# ML estimates for possibly hypothetical materials

Q: What does ML-r2SCAN+rVV10 give for Zn8SbAs7 (F-43m, no. 216) (remark: without LO-TO splitting)?
A: The maximum zone-center phonon frequency (no LO-TO splitting) is 236 cm-1.

Task: estimate the ML-PBEsol+U result for FeTiO3 (R-3, no. 148) (remark: without LO-TO splitting).
Answer: maximum zone-center phonon frequency (no LO-TO splitting) 666 cm-1

Task: estimate the ML-r2SCAN+U result for Zn3Co3MoPt3F22 (Pm, no. 6) (remark: without LO-TO splitting).
Answer: maximum zone-center phonon frequency (no LO-TO splitting) 607 cm-1

Task: estimate the ML-DFT-r2SCAN result for CdInO(BO3) (Pnma, no. 62) (remark: without LO-TO splitting).
Answer: maximum zone-center phonon frequency (no LO-TO splitting) 1306 cm-1

Task: estimate the ML-DFT-r2SCAN result for MgGe2Se5 (C2/m) (remark: without LO-TO splitting).
Answer: maximum zone-center phonon frequency (no LO-TO splitting) 341 cm-1

Q: What does ML-DFT-r2SCAN give for Pr2MgNiO6 (P63mc, no. 186) (remark: without LO-TO splitting)?
A: The maximum zone-center phonon frequency (no LO-TO splitting) is 711 cm-1.

Q: What does ML-DFT-r2SCAN give for Tb2(C2O4)(HBiO3)2·4H2O (P-1, no. 2) (remark: without LO-TO splitting)?
A: The maximum zone-center phonon frequency (no LO-TO splitting) is 3775 cm-1.

Q: What does ML-r2SCAN+U give for ZnMgSnO4 (Imma, no. 74) (remark: without LO-TO splitting)?
A: The maximum zone-center phonon frequency (no LO-TO splitting) is 661 cm-1.